Throughout this document, values are a machine-learned model's estimates of what the named functional would produce, not calculations or measurements. Some random noise has been added.

Using ML-predicted r2SCAN, we find that the relaxed separation energy per unit area for rock salt-type ZrC(110) covered first with Cl at a dose of 3.2e14 cm^-2 and then with Mo(110) (remark: not checked against measurements) is 2.1 J/m2.
Note that the ML-predicted r2SCAN work of separation (relaxed separated slabs minus the joined interface, per unit area, with the impurity on its preferred side) for the Cr(110)-on-TaN-ended ε-TaN-type TaN(11-21) interface carrying F at 7.1 atoms per nm² (remark: not checked against measurements) is 1.63 J/m2.
The predicted relaxed work of separation for an overlayer of Sn(100) on rock salt-type TaN(110) with S at an areal density of 6.1 nm^-2 at the buried interface (remark: this method has passed no lab check, and failed one on pairs that react), using ML-predicted r2SCAN+rVV10, is 0.9 J/m².
For reference, the ML-predicted r2SCAN work of separation (relaxed separated slabs minus the joined interface, per unit area, with the impurity on its preferred side) for the Ni(001)/tetragonal zirconia-type ZrO2(101) boundary decorated with 5.5 atoms of B per square nanometre (remark: not checked against measurements) is 1.08 J/m².
Applied to an interface holding 9.9e14 atoms/cm² of O between Pt(111) and B-type pentoxide-type Nb2O5(111) (remark: this method failed a lab check: a work of adhesion's change between two substrates), ML-predicted r2SCAN+rVV10 gives the relaxed work of separation (impurity left on the energetically preferred surface) as about 0.4 J/m2.
If ML-predicted r2SCAN+rVV10 is used for Mo(110) on rock salt-type LiF(001) with 12.7 atoms/nm² of Al where the two meet (remark: this method failed a lab check: a work of adhesion's change between two substrates), the resulting work of separation after relaxation is 0.6 J/m².
